Properties predicted by machine learning for known or invented materials (not calculations):

ML-r²SCAN run on Sc3Au2Ir4 (P21/m) finished: volume = 16.5 Å³/atom
ML-r²SCAN run on CeAgPO (#129) finished: width of hyperbolic range = 0.000 eV
ML-r2SCAN+rVV10 run on Cs₂CuScBr₆ (#225) finished: cohesive energy = 3.60 eV/atom
ML-r²SCAN run on VTcGa (#164) finished: lead of parallel spins over the best other order = -3 meV per magnetic atom